Estimates, from a fitted model

Columns: ML-estimated heat of formation [eV atom⁻¹]; ML-estimated T_m [K]; ML-estimated Debye temperature [K]
Rb2NaReBr6 is -1.4 748 127
AgAl2Mg is -0.11 874 345
Mg2Zn is -0.09 826 355
SbI2 is -0.23 557 119
TlIF2 is -1.4 500 125
Tl2RbCeCl6 is -2.0 840 146
Na4Ni3S7O22 is -1.6 990 416
Rh3O4F is -1.0 1587 403
tetragonal TbBrO [P4/nmm] is -3.3 1635 241
Na2Se5 is -0.54 575 175
Co5I3 is -0.12 1075 180
B8Pt5 is -0.06 1571 356
Tb2Mo4Se15 is -0.74 1126 193
SbH3 [R-3] is 0.27 239 153
SiTi2O6 is -3.2 1847 698
ZnB2F8 [C2/m] is -3.0 470 320
Se0.81Te0.19 is -0.01 566 157
Ag2Sn is -0.03 783 190
RbMoO3 is -2.1 1585 499
OsAl3 is -0.48 1753 436
Nb10.63Ni2.37 is -0.08 1751 301
Ba2DySbSe6 is -1.6 1381 198
Hf9N7 is -1.7 2955 419
SeCl2 (selenium dichloride) is -0.34 349 137
LiClO3 (lithium chlorate) is -0.78 498 352
GaAg2O4 is -0.79 1145 337
Rb8Sn3TeCl24 is -1.6 816 156
H4CaC4SO4 is -1.0 652 349
Nb5Al3 is -0.30 2058 416
Ho2CrSb3 is -0.8 1668 238
LiOs is -0.01 1631 329
BSc4Al2F21 is -4.0 1298 500